Estimated by a model fitted to DFT

Crystal, Symmetry, Case, Method, Result
4H-SiC, -, Ga_Si-N_i complex, ML-predicted HSE06, pair binding energy at total charge +1 1.15 eV
HfO2, Pca21, Ta substituting for Hf and an interstitial Fe atom side by side, estimated HSE06, fixed-charge binding energy for Ta_Hf(+1) + Fe_i(+2) → Ta_Hf–Fe_i(+3) -0.12 eV